Compound & Space group & System & Method & Result \\
\hline
Tb3GaO6 & Cmc2_1 & at a temperature of 300 K & ML-r2SCAN & isotopically pure lattice thermal conductivity 5.9 W/(m K) \\
Si19As4 & P3m1 & temperature: 300 & ML-r2SCAN & mean lattice thermal conductivity with one isotope of each element at 300 K by the Boltzmann equation in r2SCAN 43 W/(m K) \\
Ba2Ce3MgO9 & P2_12_12_1 & at a temperature of 300 K & ML-r²SCAN+rVV10 & isotopically pure lattice thermal conductivity 1.79 W/(m K) \\
AgLa4AlSe8 & P-42m & at a temperature of 300 K & ML-r²SCAN+rVV10 & isotopically pure lattice thermal conductivity 1.10 W/(m K) \\